Machine-learning estimates, not calculations

crystal & theory & remark & ideal work of separation [J/m²] \\
\hline
NdHg (110) deposited on HfSiO4 (101) & estimated r2SCAN+rVV10 & this method failed a lab check: work of separation & 1.96 \\
TiC (100) deposited on GaS (0001) & estimated r2SCAN+rVV10 & this method failed a lab check: work of separation & 0.46 \\
P-3m1 PtSe2(0001) on Pm-3n Mo3Ge(100) & estimated r2SCAN+rVV10 & - & 2.05 \\
P63mc MoN(10-10) on Fm-3m Co(100) & estimated r2SCAN+rVV10 & - & 4.04 \\
Hf5Te4 (100) deposited on GeSb2Te4 (0001) & estimated r2SCAN+rVV10 & this method failed a lab check: work of separation & 0.41 \\
PtTe (0001) deposited on CuAl (001) & estimated r2SCAN+rVV10 & - & 1.25 \\
ScSb (100) deposited on KBr (100) & estimated r2SCAN+rVV10 & this method failed a lab check: work of separation & 0.24 \\
Al3Sc (111)/NaTaO3 (120) stack & estimated r2SCAN+rVV10 & this method failed a lab check: a work of adhesion's change between two substrates & 1.1 \\
NiAl (110) deposited on TbTe (100) & estimated r2SCAN+rVV10 & - & 1.32 \\
NbC (100) deposited on PbTe (110) & estimated r2SCAN+rVV10 & this method failed a lab check: work of separation & 0.89 \\
Cmcm Hf3AlN(010) on P4/mmm NbRu(111) & estimated r2SCAN+rVV10 & - & 4.56 \\
Ba2PdF6 (100) deposited on monoclinic BiVO4 (11-1) & estimated r2SCAN+rVV10 & - & 0.66 \\
CuSe2 (001) deposited on BiNbO4 (110) & estimated r2SCAN+rVV10 & this method failed a lab check: work of separation & 0.65 \\
Mg3NF3 (100) deposited on PtAs2 (100) & estimated r2SCAN+rVV10 & - & 0.9 \\
K2PtCl6 (111) deposited on Ge (111) & estimated r2SCAN+rVV10 & - & 0.65 \\
CsPbF3 (110) deposited on AgBr (100) & estimated r2SCAN+rVV10 & - & 0.37 \\
TaC (100) deposited on PtIn2 (110) & estimated r2SCAN+rVV10 & - & 1.52 \\
Pmc21 AlInN2(010) [wurtzite (10-10)] on Pna21 CdP2(010) & estimated r2SCAN+rVV10 & - & 1.11 \\
HfTe5 (021) deposited on Al6Ge5 (10-11) & estimated r2SCAN+rVV10 & this method failed a lab check: work of separation & 0.75 \\
AgLaOS (001) deposited on RbGeI3 (100) & estimated r2SCAN+rVV10 & - & 0.64 \\
Fm-3m Cu(111) on Fm-3m MgS(100) & estimated r2SCAN+rVV10 & this method failed a lab check: work of separation & 0.88 \\
ScPt (110) deposited on CdP2 (100) & estimated r2SCAN+rVV10 & this method failed a lab check: work of separation & 1.43 \\
Ti (0001)/NaF (110) stack & estimated r2SCAN+rVV10 & this method failed a lab check: a work of adhesion's change between two substrates & 1.41 \\
TiRu (111) deposited on GaSb (110) & estimated r2SCAN+rVV10 & this method failed a lab check: work of separation & 3.03 \\
CoS2 (100) deposited on PdSi (011) & estimated r2SCAN+rVV10 & - & 1.23 \\
Pd4Se (100) deposited on TiSi (001) & estimated r2SCAN+rVV10 & - & 4 \\
Im-3m Cr(100) on Cmcm YGe3(010) & estimated r2SCAN+rVV10 & - & 3.11 \\
NaMgF3 (010) deposited on Cu3TaSe4 (110) & estimated r2SCAN+rVV10 & - & 0.41 \\
Nb5N6 (0001) deposited on TaNi3 (010) & estimated r2SCAN+rVV10 & - & 3.38 \\
Ni (111)/Mo2C (110) stack & estimated r2SCAN+rVV10 & this method has passed no lab check, and failed one on pairs that react & 3.94 \\
Au (111) deposited on HfMo2 (111) & estimated r2SCAN+rVV10 & - & 4.16 \\
TiTc (111) deposited on Pd13Te3 (111) & estimated r2SCAN+rVV10 & - & 5.08 \\